Learned estimates of DFT results for real and hypothetical materials:

We ran ML-DFT (r2SCAN) on Pt2YB2C (P4/mmm) and found that its mean linear thermal expansion at 300 K is 8.8 ppm/K.